Estimated by a model fitted to DFT

Compound & Theory & Remark & Work of separation W$_{sep}$ [J m-2] \\
\hline
tetragonal BaTiO$_{3}$(110) deposited on tetragonal AlInAs$_{2}$(112) [zincblende (110)] & ML-r²SCAN+rVV10 & - & 1.37 \\
Pbcn W2C(010) on P212121 GeF2(101) & ML-r²SCAN+rVV10 & this method failed a lab check: work of separation & 2.24 \\
Fm-3m MgO(100) on I41/a SrAu2O4(100) & ML-r²SCAN+rVV10 & - & 0.99 \\
monoclinic Hf$_{2}$Te(100) deposited on body-centered cubic V(110) & ML-r²SCAN+rVV10 & - & 2.81 \\